Rough figures, taken from calculations and perturbed at random.

The approximate r²SCAN+rVV10 with HSE06 band edges prediction for the CBO (Ge2ON2 − InSe) of the Ge2ON2(010) (Cmc21)/InSe(0001) (R3m) interface is 1.82 eV.
Note on the O-doped Cu Σ5(210) grain boundary (interstitial site 2, 2× cell): GB segregation energy E_seg per defect with approximate r2SCAN is about -0.72 eV.
In this work, the ΔE_m ([0 0 1] direction) for Mo interstitial migration in tetragonal ZrSiO4 (I41/amd, No. 141, zircon-type, doubly positive, unpaired electrons: 2) at the approximate r2SCAN level is 1.59 eV.
The E_b (positive if bound) for Al_Ga× + N_O× -> (Al_Ga–N_O)× obtained with approximate HSE06 for the N–Al complex (N_O–Al_Ga) in beta-Ga2O3 is -0.63 eV.
If you need the CBO (ZnS0.625Se0.25Te0.125 − GaAs) for GaAs/ZnS0.625Se0.25Te0.125 on GaAs(110) (remark: this method failed a lab check: barrier for electrons), approximate HSE06 with spin–orbit coupling gives 0.17 eV.
Method: approximate r²SCAN (VASP, relaxed); property: change in electron Schottky barrier height; structure: Sn for Si in plane 4 (site 1, with 4 Si as neighbours) at a contact of amorphous Mo0.33Si0.67 on Si, sample 3; value: -0.19 eV.
The approximate r2SCAN result for the interface segregation energy with respect to a bulk-like site in GaP of H as an interstitial at the interface of GaP on Si(001) (1.69×10¹⁴ per cm²) is -0.4 eV.
When the Cd–B complex (Cd_Ga–B_Ga) in hexagonal GaN is treated with approximate HSE06, the E_b (positive if bound) for B_Ga× + Cd_Ga′ -> (B_Ga–Cd_Ga)′ is about 0.66 eV.
If you need the metastable (2-/3-) thermodynamic transition level above the valence band edge for F on O's site next to F on O's site in HfSiO4 (I41/amd) (remark: the host may rearrange around F_O–F_O(-2)), approximate PBE0 gives about 7.3 eV.
According to approximate r2SCAN, the activation energy for diffusion (E_a) for the Co–vacancy pair moving on the Au sublattice in cubic Au (Fm-3m, No. 225, fcc) equals about 0.78 eV.
